Estimates for ideal, clean interfaces

{"formula": "zinc (0001) bonded to lanthanum aluminate (10−10)", "xc": "ML-estimated r2SCAN+rVV10", "remark": "this method failed a lab check: a work of adhesion's change between two substrates", "work of separation (WoS) [J/m²]": 0.67}
{"formula": "ditantalum nitride (11-2-1) [P-31m] on top of barium zirconate (110) [Pm-3m]", "xc": "ML-estimated r2SCAN+rVV10", "remark": "this method failed a lab check: work of separation", "work of interfacial separation [J/m²]": 1.88}
{"formula": "Cmcm YGe3(001) on C2/m CuAl(001)", "xc": "ML-estimated r2SCAN+rVV10", "work of interfacial separation [J/m²]": 2.07}
{"formula": "P4/mmm MnPt(001) on P63/mmc Al5C3N(0001)", "xc": "ML-estimated r2SCAN+rVV10", "remark": "this method failed a lab check: work of separation", "work of interfacial separation [J/m²]": 1.93}